Machine-learning estimates, not calculations

wurtzite ZnO, Te_O-V_O pair carrying total charge +2; estimated r2SCAN; migration barrier 2.32 eV
cubic Sc2O3 [Ia-3], Li_Sc-Ni_i pair; estimated HSE06 (remark: shallow levels aren't counted); E(-1/-2) − E_VBM 4.24 eV
α-GaN, P on N's site next to Ti on Ga's site; ML-estimated HSE06; neutral complex dissociation energy 0.19 eV
monoclinic ZrO2, As_O-Nb_Zr complex; ML-HSE06; defect-pair binding energy for As_O(+1) + Nb_Zr(+1) → As_O–Nb_Zr(+2) 0.31 eV
alpha-Al2O3 [R-3c], Cu interstitial directly beside Si on the O sublattice; estimated HSE06 (remark: shallow levels aren't counted); transition level for +2/+1 relative to the VBM 2.75 eV
3C-SiC, nearest-neighbour pair of an extra Li atom between lattice sites and interstitial Na; surrogate HSE06; binding energy (positive if they attract) (Li_i(+1) + Na_i(+1) → Li_i–Na_i(+2)) -0.28 eV
diamond cubic Si, one Au atom in place of a host Si atom directly beside a single Ag atom replacing Si; ML-predicted HSE06; binding energy (positive if they attract) (Fermi level at the valence band's top) 1.47 eV
cubic Y2O3 [Ia-3], N at a site normally held by O directly beside Zn on the Y sublattice; ML-predicted HSE06; fixed-charge binding energy (q = -1) 0.66 eV
zinc-blende GaAs, substitutional tungsten on the gallium sublattice next to interstitial hydrogen; ML-estimated HSE06; fixed-charge binding energy (q = +1) 1.11 eV
monoclinic HfO2, N_i defect directly beside Ca at a site normally held by Hf; estimated HSE06; binding energy for E_F pinned at mid-gap 0.59 eV
β-Ga2O3 [C2/m], Ba on the Ga site next to a Ga vacancy; surrogate HSE06; binding energy for Ba_Ga(-1) + v_Ga(-3) → Ba_Ga–v_Ga(-4) -0.12 eV
germanium, C_Ge-Fe_i pair; ML-HSE06; defect-pair binding energy for C_Ge(0) + Fe_i(0) → C_Ge–Fe_i(0) 0.11 eV
rutile SnO2, complex of tellurium substituting for oxygen and a nitrogen atom at an interstitial site; estimated HSE06 (remark: shallow levels aren't counted); +2/+1 level, VBM-referenced 1.31 eV
WSe2, interstitial Br atoms in charge state -1, bulk 2H; surrogate r2SCAN; kinetic barrier to long-range diffusion 1.23 eV
β-Si3N4, Sn substituting for Si as a nearest neighbour of one C atom in an interstitial position; ML-estimated HSE06; neutral binding energy 0.47 eV
wurtzite AlN, Ti_Al substitution paired with interstitial Ni; ML-predicted HSE06 (remark: shallow levels aren't counted); E(+3/+2) − E_VBM 0.4 eV